Surrogate-model predictions

At the ML-predicted r²SCAN+rVV10 level, KMgH3(100) on top of GaAs(100) shows an interfacial work of separation of 0.97 J/m^2.
At the ML-predicted r²SCAN+rVV10 level, RuO2(100) on top of tetragonal BaTiO3(100) (remark: this method failed a lab check: work of separation) shows an interfacial work of separation of 0.95 J/m^2.